Estimated by a model fitted to DFT

| crystal | case | theory | remark | transition level above valence band (+5/+4) [eV] |
|---|---|---|---|---|
| m-hafnium dioxide | complex of an interstitial N atom and Te at the O position | ML-predicted HSE06 hybrid DFT | shallow levels aren't counted | 1.08 |